Task: estimate the ML-r2SCAN+U result for the (001) surface of K3Mn2F7 (I4/mmm).
Answer: ionization potential 4.15 eV

Task: estimate the ML-r2SCAN result for the (100) surface of Li3NbO4 (I-43m).
Answer: ionization potential 6.25 eV

Q: What does ML-r2SCAN give for the (110) KBa2Sn4O10F surface (No. 2)?
A: The ionization potential is 5.42 eV.

Q: What does ML-r2SCAN give for the (001) scandium vanadate surface (No. 88)?
A: The ionization potential is 8.08 eV.

Task: estimate the ML-r2SCAN result for the (010) Zn2Au3TaO6 surface (No. 12).
Answer: ionization potential 4.92 eV

Task: estimate the ML-r2SCAN result for the (10-1) Cs3Sc3S2O4 surface (No. 4).
Answer: ionization potential 3.55 eV

Task: estimate the ML-r2SCAN result for the (116) In2AlN3 surface (No. 119).
Answer: ionization potential 5.34 eV

Q: What does ML-r2SCAN give for the (20-1) Ga2Se5 surface (No. 12)?
A: The ionization potential is 5.59 eV.

Q: What does ML-r2SCAN+rVV10 give for the (021) surface of TiI2Cl (Amm2)?
A: The ionization potential is 5.86 eV.

Q: What does ML-r2SCAN+rVV10 give for the (010) ordered BaSn0.5Si0.5P2 surface (No. 7)?
A: The ionization potential is 3.88 eV.

Task: estimate the ML-r2SCAN+rVV10 result for the (31-1) AuAlSe2 surface (No. 5).
Answer: ionization potential 5.98 eV

Q: What does ML-r2SCAN give for the (10-10) NaPb3SiS4Br3 surface (No. 173)?
A: The ionization potential is 5.99 eV.